According to ML-r2SCAN with HSE06 band edges, Zr<sub>3</sub>Ga<sub>2</sub> in contact with Ge(001) (remark: this method failed a lab check) has a Schottky barrier height for electrons of 0.5 eV.